# Neural-network predictions for real and hypothetical materials

| Compound | Symmetry | Theory | Remark | Linear pressure coefficient of E_g [meV/GPa] |
|---|---|---|---|---|
| MgHfWO6 | R3 | ML-DFT (r2SCAN) | - | 12 |
| MgMnHfS4 | No. 74 | ML-DFT (r2SCAN) | - | -51 |
| Eu4OAt6 | No. 186 | ML-r2SCAN+rVV10 | - | 20 |
| CaLaCoNbO6 | No. 7 | ML-r2SCAN+U | - | -22 |
| C9H10N4O2S | No. 62 | ML-r2SCAN+rVV10 | - | -82 |
| C2H14N6O6P2Ba | No. 43 | ML-r2SCAN+rVV10 | - | 65 |
| In3Ge7Bi8Te20Ru2 | No. 8 | ML-DFT (r2SCAN) | - | -42 |
| Zn16Cd2H23C30N5 | No. 43 | ML-r2SCAN+rVV10 | - | -15 |
| La3Tl3Te2Se4 | No. 85 | ML-r2SCAN+rVV10 | - | -100 |
| C7H9N2O4P | No. 55 | ML-r2SCAN+rVV10 | - | -79 |
| LaCrCuO6 | No. 163 | ML-r2SCAN+U | - | 1 |
| Fe2MoO6 | No. 58 | ML-r2SCAN+U | - | -9 |
| AgGeIO6 | P312 | ML-r2SCAN+rVV10 | - | -60 |
| Ag2NiSnF8 | No. 10 | ML-r2SCAN+U | - | -48 |
| BaCaS2 | Pna21 | ML-DFT (r2SCAN) | - | -47 |
| SrTbCuRuO6 | No. 7 | ML-DFT (r2SCAN) | 4f levels left out | -12 |
| LiGeSbF6 | No. 143 | ML-r2SCAN+rVV10 | - | -71 |
| GaNb2VO8 | No. 18 | ML-DFT (r2SCAN) | - | -11 |
| Be4InP5S18 | No. 1 | ML-DFT (r2SCAN) | - | -13 |
| Sn2VWO6 | No. 12 | ML-r2SCAN+U | - | -25 |
| BaVMoO6 | C2 | ML-r2SCAN+U | - | -10 |
| MnInCrO4 | No. 74 | ML-r2SCAN+U | - | 14 |
| ScBe4C2N | No. 11 | ML-DFT (r2SCAN) | - | -5 |
| Ba2AgReO6 | No. 15 | ML-DFT (r2SCAN) | - | -33 |